Q: What does ML-r²SCAN give for YCoSn (space group P63/mmc, #194)?
A: The electrical resistivity at 300 K is 73 micro-ohm cm.

Task: estimate the ML-r²SCAN result for ZnCu (space group R-3m, #166).
Answer: electrical resistivity at 300 K 5 micro-ohm cm

Task: estimate the ML-r²SCAN result for La2Ta2CuAs4Ru4 (space group Cmce, #64).
Answer: electrical resistivity at 300 K 107 micro-ohm cm

Q: What does ML-r²SCAN give for Cu5Ga3 (space group Cmmm, #65)?
A: The electrical resistivity at 300 K is 7 micro-ohm cm.

Task: estimate the ML-r²SCAN result for V12IrAl3 (space group Pmmm).
Answer: electrical resistivity at 300 K 128 micro-ohm cm

Task: estimate the ML-r²SCAN result for La2Y3UCoRu2 (space group R3m, #160).
Answer: electrical resistivity at 300 K 102 micro-ohm cm

Task: estimate the ML-r²SCAN result for DyMgCa4 (space group Cmmm, #65).
Answer: electrical resistivity at 300 K 37 micro-ohm cm

Q: What does ML-PBEsol give for Y3Pd2 (space group R-3, #148)?
A: The electrical resistivity at 300 K is 224 micro-ohm cm.

Task: estimate the ML-PBEsol result for CaIn2Si2 (space group I4/mmm, #139).
Answer: electrical resistivity at 300 K 30 micro-ohm cm

Q: What does ML-PBEsol give for V3Ge (space group P42/n)?
A: The electrical resistivity at 300 K is 187 micro-ohm cm.

Task: estimate the ML-r²SCAN result for LaPd2In2 (space group P21/m, #11).
Answer: electrical resistivity at 300 K 51 micro-ohm cm

Task: estimate the ML-r²SCAN result for TbPdGa (space group Pnma).
Answer: electrical resistivity at 300 K 47 micro-ohm cm